ML-r2SCAN meta-GGA predicts that a neutral Ti monovacancy (V_Ti) in Ti12Cd6Fe2AsN3 (P21/c, No. 14) (under titanium-rich conditions) has an E_f of 1.86 eV.
ML-r2SCAN+rVV10 predicts that C7H4FO5PZn2 (P21/c, No. 14) has a hole effective mass m_p* of 6.7 m_e.
ML-r2SCAN+U predicts that AgCoO3 (P-1, No. 2) has a modulus of elasticity in shear of 52 GPa.
ML-HSE06+D3 predicts that Li2GaInTe2Se2 (Pc) has an estimated bandgap of 2.52 eV.